# Predictions of a model fitted to DFT for known or invented materials (not calculations)

When InAsP (P fraction 0.5625)/InP on a (001) In0.625Al0.375As substrate is calculated with ML-HSE06 + SOC (remark: this method failed a lab check), the conduction band offset Ec(second layer) − Ec(first layer) is 0.20 eV.
When Al0.3125Ga0.6875As0.5625P0.4375/AlGaP (Al fraction 0.25) on a (001) GaP substrate is calculated with ML-HSE06 + SOC (remark: this method failed a lab check), the conduction band offset Ec(second layer) − Ec(first layer) is 0.04 eV.
When AlAsP (P fraction 0.375)/MgS on a (110) InP substrate is calculated with ML-HSE06 + SOC (remark: this method failed a lab check), the conduction band offset Ec(second layer) − Ec(first layer) is 0.31 eV.
We ran ML-HSE06 + SOC on In0.3125Al0.6875As0.1875Sb0.8125/GaAsSb (Sb fraction 0.5) on a (001) InP substrate (remark: this method failed a lab check) and found that its conduction band offset Ec(second layer) − Ec(first layer) is -0.43 eV.
We ran ML-HSE06 + SOC on In0.25Ga0.75As0.25P0.75/ZnMgSe (Zn fraction 0.1875) on a (001) GaAs substrate (remark: this method failed a lab check) and found that its conduction band offset Ec(second layer) − Ec(first layer) is 0.17 eV.
When GaAsP (P fraction 0.75)/Al0.125Ga0.875As0.9375P0.0625 on a (001) GaAs substrate is calculated with ML-HSE06 + SOC (remark: this method failed a lab check), the conduction band offset Ec(second layer) − Ec(first layer) is -0.03 eV.
We ran ML-HSE06 + SOC on In0.1875Ga0.8125As0.625Sb0.375/GaAs0.375Sb0.625 on InAs0.0625P0.9375(001) (remark: this method failed a lab check) and found that its conduction band offset Ec(second layer) − Ec(first layer) is 0.25 eV.
When AlGaSb (Al fraction 0.5625)/In0.25Al0.75As0.1875Sb0.8125 on a (001) AlAs0.0625Sb0.9375 substrate is calculated with ML-HSE06 + SOC (remark: this method failed a lab check), the conduction band offset Ec(second layer) − Ec(first layer) is 0.04 eV.
When InGaAs (In fraction 0.4375)/In0.1875Al0.375Ga0.4375As on a (110) In0.25Al0.75Sb substrate is calculated with ML-HSE06 + SOC (remark: this method failed a lab check), the conduction band offset Ec(second layer) − Ec(first layer) is 0.39 eV.
When InGaAs (In fraction 0.8125)/GaAsSb (Sb fraction 0.5) on a (001) InP substrate is calculated with ML-HSE06 + SOC (remark: this method failed a lab check), the conduction band offset Ec(second layer) − Ec(first layer) is 0.60 eV.
We ran ML-HSE06 + SOC on ZnCdSe (Zn fraction 0.0625)/GaSb on a (110) InAs substrate (remark: this method failed a lab check) and found that its conduction band offset Ec(second layer) − Ec(first layer) is 0.71 eV.
We ran ML-HSE06 + SOC on Cd0.625Mg0.375S/Si0.34375Ge0.65625 on Si(001) (remark: this method failed a lab check) and found that its conduction band offset Ec(second layer) − Ec(first layer) is 0.26 eV.
When In0.3125Ga0.6875As0.75Sb0.25/In0.125Al0.375Ga0.5As0.8125Sb0.1875 on a (001) InP substrate is calculated with ML-HSE06 + SOC (remark: this method failed a lab check), the conduction band offset Ec(second layer) − Ec(first layer) is 0.42 eV.
We ran ML-HSE06 + SOC on ZnTe/MgSe0.6875Te0.3125 on ZnTe(001) (remark: this method failed a lab check) and found that its conduction band offset Ec(second layer) − Ec(first layer) is -0.21 eV.
We ran ML-HSE06 + SOC on Zn0.75Mg0.25S0.125Se0.875/SiGe (Ge fraction 0.21875) on a (001) Ge substrate (remark: this method failed a lab check) and found that its conduction band offset Ec(second layer) − Ec(first layer) is -0.54 eV.
We ran ML-HSE06 + SOC on In0.5625Al0.0625Ga0.375As/InAsP (P fraction 0.5625) on a (001) GaAs0.75Sb0.25 substrate (remark: this method failed a lab check) and found that its conduction band offset Ec(second layer) − Ec(first layer) is 0.04 eV.